Estimates, from a fitted model

For each compound: ML-estimated formation enthalpy [eV/atom]; ML-estimated atomic volume [Å³]; ML-estimated linear thermal expansion coefficient [10⁻⁶ K⁻¹]; ML-estimated Debye temperature [K]; ML-estimated T_m [K]
DySb3: -0.64 26.9 14.8 195 1300
GdH21Cl4O22: -0.79 10.28 33.9 297 410
Mn0.57Cu0.43O: -1.54 11.21 9.2 391 1500
Ge0.91Sn0.09: 0.00 23.5 6.6 335 880
Ge8Se7: -0.27 22.8 14.5 223 860
PdGaMn: -0.50 14.95 15.9 281 1300
RbCrO2: -2.09 13.10 11.6 461 1800
NdAg3O5: -1.16 13.52 11.7 307 1400
LiN: -0.33 9.28 29.0 576 860
PtAu3: 0.02 16.31 12.5 178 1400